Surrogate-model predictions

Within surrogate r²SCAN+rVV10, molybdenum disilicide (001) on top of praseodymium dihydride (110) is found to have a work of separation of 2.05 J/m².

c-BN(111)A on top of chromia(0001) was studied in surrogate r²SCAN+rVV10, where its work of separation equals 3.96 J/m².

Within surrogate r²SCAN+rVV10, P21212 Pd7Se4(010) on F-43m LiZnN(100) (remark: this method failed a lab check: work of separation) is found to have a work of separation of 1.86 J/m².

Fm-3m Co(100) on Pmc21 AlGaN2(010) [wurtzite (10-10)] was studied in surrogate r²SCAN+rVV10 (remark: this method failed a lab check: work of separation), where its work of separation equals 2.43 J/m².

I4/mcm Nb5Si3(110) on P63/mcm Zr5Al3C(10-10) was studied in surrogate r²SCAN+rVV10, where its work of separation equals 3.48 J/m².

AlTi4N3(0001) on top of magnesium chloride (0001) was studied in surrogate r²SCAN+rVV10 (remark: this method failed a lab check: work of separation), where its work of separation equals 0.19 J/m².

Within surrogate r²SCAN+rVV10, P63/mmc NbSe2(0001) on Pbcn MgTe2O5(010) (remark: this method failed a lab check: work of separation) is found to have a work of separation of 0.36 J/m².

Within surrogate r²SCAN+rVV10, CaGa4O7(20-1) on top of Ga4GeO8(20-1) is found to have a work of separation of 0.7 J/m².